Machine-learning estimates, not calculations

| compound | case | theory | pairing energy ((In_{Hf}–Nᵢ)••• formed from In_{Hf}× + Nᵢ•••, isolated defects minus complex) [eV] |
|---|---|---|---|
| m-hafnia | In-N pair (In_{Hf}–Nᵢ) | ML-DFT-HSE06 | 0.9 |